# Properties predicted by machine learning for possibly hypothetical materials (not calculations)

With ML-RPBE, we obtain for a monoclinic Nb<sub>6</sub>In<sub>2</sub>Fe<sub>3</sub>Si<sub>12</sub>(20-1) slab in No. 12 a H adsorption energy (RPBE) of -0.25 eV. Calculations on a tetragonal ZnIn<sub>2</sub>SnP<sub>4</sub>(001) slab in No. 121 with an ML model of the study of adsorption in HSE06 (starting from r²SCAN's structures) yield a ΔE_S* (HSE06) of -0.51 eV. With ML-RPBE, we obtain for a hexagonal InHf<sub>4</sub>Ge<sub>3</sub>(10-10) slab in No. 194 an O adsorption energy (RPBE) of -2.17 eV. With ML-DFT-r2SCAN, we obtain for the (100) surface of Ca6Zr14Sn2SeN17 in Fm-3m a meta-GGA (r2SCAN) adsorption energy for *H of -0.71 eV. With ML-DFT-r2SCAN, we obtain for a trigonal DyAl<sub>3</sub>SiN<sub>4</sub>(0001) slab in No. 156 a ΔE<sub>ads</sub>(CO) at the r²SCAN level of -1.64 eV. With an ML model of the study of adsorption in HSE06 (starting from r²SCAN's structures), we obtain for the (114) surface of K2NaFe6Ag3S12 in I41/a a HSE06 adsorption energy of CO of -0.49 eV. Calculations on a tetragonal dinickel phosphide(001) slab in No. 129 with ML-RPBE yield an O adsorption energy (RPBE) of 0.48 eV. Calculations on a rhombohedral Cr<sub>3</sub>SnFe<sub>8</sub>(0001) slab in No. 160 with ML-RPBE yield a *CH<sub>3</sub> adsorption energy ΔE from RPBE of 0.48 eV. With ML-RPBE, we obtain for the (111) surface of TiMn2Fe in F-43m a S adsorption energy (RPBE) of -2.88 eV. Calculations on a rhombohedral SrCa<sub>3</sub>V<sub>7</sub>NiSn(10-11) slab in No. 148 with ML-RPBE yield a *CO adsorption energy ΔE from RPBE of -2.09 eV. With ML-DFT-r2SCAN, we obtain for a monoclinic Fe<sub>2</sub>Bi<sub>3</sub>Pd(001) slab in No. 4 a meta-GGA (r2SCAN) adsorption energy for *O of 0.85 eV. Calculations on the (100) surface of MgAu2Al in P4/mmm with ML-RPBE yield a C adsorption energy (RPBE) of 3.64 eV. Calculations on a tetragonal La<sub>5</sub>Cu<sub>2</sub>Zn(321) slab in No. 140 with an ML model of the study of adsorption in HSE06+D4 (starting from r²SCAN+rVV10's structures) yield a S adsorption energy (HSE06+D4) of -3.87 eV. Calculations on the (01-12) surface of Zr24N31 in R3 with ML-DFT-r2SCAN yield a meta-GGA (r2SCAN) adsorption energy for *S of -1.83 eV. With ML-RPBE, we obtain for the (111) surface of ScCoCu2 in P4/nmm a N adsorption energy (RPBE) of -0.86 eV. Calculations on the (11-2) surface of Ta5Rh in C2/m with ML-DFT-r2SCAN yield a meta-GGA (r2SCAN) adsorption energy for *N of -2.80 eV. Calculations on a tetragonal Ti<sub>2</sub>Ni<sub>2</sub>In(101) slab in No. 136 with ML-RPBE yield a N adsorption energy (RPBE) of -1.53 eV. With ML-DFT-r2SCAN, we obtain for the (010) surface of CaZn3In in Cmme a ΔE<sub>ads</sub>(CO) at the r²SCAN level of -0.71 eV. Calculations on a rhombohedral Y<sub>5</sub>Ge<sub>4</sub>(3-1-21) slab in No. 146 with ML-RPBE yield a H adsorption energy (RPBE) of -0.80 eV. With ML-RPBE, we obtain for the (111) surface of ZrMo2 in Fd-3m a *OOH adsorption energy ΔE from RPBE of 1.71 eV. With ML-RPBE, we obtain for a hexagonal MnSiNiRh(11-22) slab in No. 186 an O adsorption energy (RPBE) of -0.33 eV. Calculations on an orthorhombic hafnium monosilicide(010) slab in No. 63 with ML-DFT-r2SCAN yield a meta-GGA (r2SCAN) adsorption energy for *O of -1.87 eV. With an ML model of the study of adsorption in HSE06+D4 (starting from r²SCAN's structures), we obtain for an orthorhombic Ni<sub>2</sub>Al<sub>2</sub>Si(001) slab in No. 59 a ΔE<sub>ads</sub>(OH) at the HSE06-D4 level of -1.23 eV. Calculations on the (104) surface of Sc4NiPt3 in Pmmm with an ML model of the study of adsorption in HSE06 (starting from r²SCAN's structures) yield a ΔE_S* (HSE06) of -2.61 eV.